SnGeTe₂ (space group Pnma, orthorhombic), v_Te defect
functional: ML-r²SCAN with HSE06 band edges
remark: further charges may be stable
(0/−1) CTL above the VBM: 0.28 eV

AgZnGaS₃(011) surface (space group C222₁, orthorhombic)
functional: ML-r²SCAN+rVV10
ionization energy: 6.17 eV

Ti₃Cu₄–AlGaSb₂(110) interface
functional: ML-r²SCAN with HSE06 band edges
remark: this method failed a lab check
n-type Schottky barrier: 0.31 eV

Sc₃RuC₄–ZnSe(001) interface
functional: ML-r²SCAN
specific interface energy γ_i: -0.83 J/m2

FrNaS (space group P4/nmm, tetragonal)
functional: ML-r²SCAN+rVV10
estimated VBM–CBM gap: 2.65 eV

VO₂F (vanadium dioxyfluoride) (space group P2₁/c, monoclinic), (110)-oriented surface
functional: ML-r²SCAN
surface energy σ: 0.17 J/m2

Zn(N₃)₂ (zinc azide) (space group P2₁/c, monoclinic), C_N defect
functional: an ML model of the study of a defect (r²SCAN+rVV10, against HSE06's band edges)
remark: further charges may be stable
defect formation energy (DFE) with E_F at the center of the band gap, under defect-favoring growth conditions: 1.01 eV

BaScMg₂ (space group P4/mmm, tetragonal)
functional: ML-r²SCAN
plasma frequency ω_p: 3.30 eV